Estimated by a model fitted to DFT

Compound & Method & Remark & Work of separation [J/m²] \\
\hline
SiO$_{2}$ (001) [I$\bar{4}$2d] covered by NdPdBi (100) & ML-predicted r2SCAN+rVV10 & - & 1.95 \\
TbPO$_{4}$ (100) covered by AuZn (110) & ML-predicted r2SCAN+rVV10 & this method failed a lab check: work of separation & 0.71 \\
SrCaSi (100) covered by Zr$_{2}$Se (010) & ML-predicted r2SCAN+rVV10 & this method failed a lab check: work of separation & 1.36 \\
Immm Ti3B4(001) on Pm-3m NdB6(111) & ML-predicted r2SCAN+rVV10 & - & 2.57 \\
P6/mmm SrPd5(11-21) on P2/c InTaO4(010) & ML-predicted r2SCAN+rVV10 & this method failed a lab check: work of separation & 1.5 \\
Sc$_{2}$S$_{3}$ (001) covered by HfMo$_{2}$ (110) & ML-predicted r2SCAN+rVV10 & this method failed a lab check: work of separation & 2.12 \\
Pnma Ru2Si(001) on I-42m Zr3GeO8(101) & ML-predicted r2SCAN+rVV10 & this method failed a lab check: work of separation & 1.76 \\
Pnma Ir2Si(100) on I-42m Ag2BaGeS4(100) & ML-predicted r2SCAN+rVV10 & this method failed a lab check: work of separation & 1.68 \\
CaMg$_{2}$N$_{2}$ (10$\bar{1}$1) covered by SrMg (110) & ML-predicted r2SCAN+rVV10 & this method failed a lab check: work of separation & 0.79 \\
MgO$_{2}$H$_{2}$ (0001) covered by Ta$_{2}$Ni (110) & ML-predicted r2SCAN+rVV10 & this method failed a lab check: work of separation & 1.01 \\
Hf$_{2}$Si (101) covered by WB (001) & ML-predicted r2SCAN+rVV10 & - & 4.05 \\
Y$_{2}$C$_{3}$ (110) covered by RhTe (10$\bar{1}$0) & ML-predicted r2SCAN+rVV10 & - & 2.24 \\
Cd (0001) bonded to zircon-structured ZrSiO$_{4}$ (100) & ML-predicted r2SCAN+rVV10 & this method failed a lab check: a work of adhesion's change between two substrates & 0.51 \\
Ti$_{5}$Si$_{3}$ (0001) covered by ScGe (010) & ML-predicted r2SCAN+rVV10 & - & 2.41 \\
BeTe (100) covered by In$_{4}$Se$_{3}$ (010) & ML-predicted r2SCAN+rVV10 & - & 0.4 \\
Hf$_{3}$Si$_{2}$ (110) covered by TaB (111) & ML-predicted r2SCAN+rVV10 & - & 4.53 \\